Task: estimate the ML-r2SCAN result for rhombohedral Zn₂GaRh₃O₈ in R3m, rhombohedral (at T = 300 K).
Answer: isotopically pure lattice thermal conductivity 30.6 W/(m K)